Approximate values from a learned model for known or invented materials (not first-principles results):

| Crystal | Space group | Method | Result |
|---|---|---|---|
| B13H10N4 | Cc | ML-r2SCAN+rVV10 shifted to the HSE06 gap | efficiency of an ideal solar cell 0.5 μm thick by direct absorption 1.1 % |
| SrMnNi2 | P4/nmm | ML-DFT-r2SCAN | log moment slope with log volume 0.34 |
| CrPdB2 | Pmmn | ML-DFT-r2SCAN | lead of parallel spins over the best other order -70 meV per magnetic atom |
| MnFeTe2Se8 | C2/m | ML-r2SCAN+rVV10 | largest atomic moment 3.53 μB |